{"compound": "K2Nd2CrO7", "space_group": "R-3c", "method": "ML-HSE06", "clamped-ion dielectric permittivity ε(∞)": 3.93}
{"compound": "fcc elemental rhodium", "system": "Sb at infinite dilution", "method": "ML-r²SCAN", "dissolution energy from the elemental solute [eV]": -0.50}
{"compound": "amorphous SiO₂/HfO₂ stack with an oxide layer whose cations are 50% barium and 50% scandium", "method": "ML-r²SCAN", "remark": "a learned potential made the glass; this method failed a lab check; the HfO2 is largely crystalline", "ΔVt [V]": -0.869}
{"compound": "a-Zr₀.₉Al₀.₁O₁.₉₅ on an AlGaAs₂ substrate", "method": "ML-r2SCAN with hybrid band edges", "remark": "a learned potential made the glass; this method failed a lab check", "conduction band step from AlGaAs₂ to Zr₀.₉Al₀.₁O₁.₉₅ [eV]": 0.88}
{"compound": "ScAlN₂", "space_group": "Pmc2₁", "system": "Zr replacing Sc (ZrSc)", "method": "ML-r2SCAN with HSE06 band edges", "remark": "further charges may be stable", "acceptor level (0/-1) above Ev [eV]": 3.98}
{"compound": "SrTiO₃/AgNbO₃ heterostructure on a (001) NdScO₃ substrate", "method": "an ML model of a dielectric-dependent hybrid+SOC", "remark": "this method failed a lab check", "conduction band step from SrTiO₃ to AgNbO₃ [eV]": -0.61}
{"compound": "TiZnIr", "space_group": "P6₃/mmc", "system": "(101̄2)-oriented surface", "method": "ML-r²SCAN", "work function Φ [eV]": 4.28}
{"compound": "P42/mnm IrO2(100) on R-3m Ca2Pt3O8(0001)", "method": "ML-r2SCAN+rVV10", "remark": "this method failed a lab check", "work of separation per unit area [J/m^2]": 1.07}
{"compound": "BaTa3CuAsO11", "space_group": "P21", "system": "(101) surface, from the bulk band edges", "method": "ML-HSE06", "ionization potential (IP) [eV]": 7.51}
{"compound": "Ba7In4HfTa4O24", "space_group": "R3m", "method": "ML-r²SCAN", "hole effective mass [m_e]": 2.38}
{"compound": "Ba₃MgTa₂O₉ (barium magnesium tantalum oxide)", "space_group": "P3̄m1", "system": "P replacing O (PO)", "method": "ML-r2SCAN with HSE06 band edges", "remark": "further charges may be stable", "donor level (+1/0) above Ev [eV]": 2.51}
{"compound": "MgPd₃Ga₂", "space_group": "P3̄m1", "method": "ML-r²SCAN", "bulk modulus [GPa]": 141}